Surrogate-model predictions for known or invented materials (not calculations):

Ge4As2Te7 (0001) [R-3m] covered by HfSi (001) [Pnma] | ML-r²SCAN+rVV10 with HSE06 band edges (remark: this method failed a lab check) | Schottky barrier height for electrons 0.03 eV
Cu2MnCrAs4 in P2/m, #10 | ML-HSE06 | estimated energy band gap 0.00 eV
Pb7Mg2Sb6O24 in R-3m, #166 | ML-HSE06 | ΔHf -1.48 eV per atom
Sc3C2H in Immm, #71 | ML-HSE06 | estimated energy band gap 0.00 eV
Ag2SnSe3 in P21/c, #14 | ML-r²SCAN+rVV10 | ΔHf -0.26 eV per atom
Dy12Ge5S28 in P1, (111) surface, from the bulk band edges | ML-r²SCAN+rVV10 (remark: 4f levels left out) | VBM depth below vacuum 5.93 eV
Be2SnSiSb4(123) surface in I-4, #82 | ML-RPBE | RPBE-calculated hydrogen adsorption energy ΔE_H* -0.18 eV
monolayer α-In2Se3 (octahedral In down) on Al(100) | ML-r²SCAN+rVV10 with HSE06 band edges (remark: this method failed a lab check) | Schottky barrier height for electrons -0.01 eV
Sc2CrC3(10-1) surface in C2/m, #12 | ML-r2SCAN | vacuum work function 3.98 eV
Mg3Zn10Ni4P6Pd33(221) surface in P4/mmm, #123 | ML-r2SCAN | surface formation energy 1.48 J/m²
BaCu2SiS4(010) surface in I222, #23 | ML-r²SCAN+rVV10 | surface formation energy 0.40 J/m²
LaInO3/PbTiO3 on PbHfO3(001) | an ML model of a dielectric-dependent hybrid+SOC (remark: this method failed a lab check) | VBM of LaInO3 relative to PbTiO3 -0.93 eV
PbBON in P21/c, #14 | ML-r2SCAN | ΔHf -1.30 eV per atom
crystalline Y3CuN4 on amorphous Al2O3 with 7 O/nm² between them | ML-r2SCAN (remark: a learned potential made the glass) | unrelaxed interfacial separation energy per unit area 2.64 J/m²
Al (110)/Bi2Se3 monolayer | ML-r²SCAN+rVV10 with HSE06 band edges (remark: this method failed a lab check) | Schottky barrier height for electrons -0.85 eV
thulium arsenide in Fm-3m, #225 | ML-r²SCAN+rVV10 (remark: 4f levels left out) | estimated energy band gap 0.00 eV